Estimates for ideal, clean interfaces

Compound, Method, Remark, Result
cubic InP(110) covered by cubic MgPd(110), ML-predicted r2SCAN+rVV10, this method failed a lab check: work of separation, separation work 1.4 J m⁻²
tetragonal CuInS2(110) covered by hexagonal Sc5Si3(10-10), ML-predicted r2SCAN+rVV10, this method failed a lab check: work of separation, separation work 2.5 J m⁻²
Ce(001) on Ca-ended CaZrO3(010) (orthorhombic perovskite structure), ML-predicted r2SCAN+rVV10, this method failed a lab check: a work of adhesion's change between two substrates, ideal work of separation (W_sep) 1.4 J m⁻²
Pnma Nb2C(100) on Cmcm BaCu4S3(010), ML-predicted r2SCAN+rVV10, this method failed a lab check: work of separation, separation work 2.1 J m⁻²
orthorhombic CoGe2(110) covered by orthorhombic Pt2Ge3(100), ML-predicted r2SCAN+rVV10, -, separation work 2.7 J m⁻²
trigonal Ni2In3(01-11) covered by orthorhombic Hf3AlN(010), ML-predicted r2SCAN+rVV10, -, separation work 3.1 J m⁻²
tetragonal TaP(001) covered by trigonal Ta2C(10-10), ML-predicted r2SCAN+rVV10, -, separation work 5.7 J m⁻²
Cmc21 WP2(010) on I4/mmm Ba4As2O(001), ML-predicted r2SCAN+rVV10, this method failed a lab check: work of separation, separation work 1.2 J m⁻²
tetragonal Fe2B(101) covered by hexagonal Pr(0001), ML-predicted r2SCAN+rVV10, -, separation work 3.1 J m⁻²
rhombohedral Sb(0001) covered by tetragonal Hf5Te4(110), ML-predicted r2SCAN+rVV10, -, separation work 0.5 J m⁻²
Pbcn Mo2C(010) on Pbcn W2C(111), ML-predicted r2SCAN+rVV10, -, separation work 5.1 J m⁻²
orthorhombic Sr2SnS4(010) covered by orthorhombic ZrSi(001), ML-predicted r2SCAN+rVV10, this method failed a lab check: work of separation, separation work 1 J m⁻²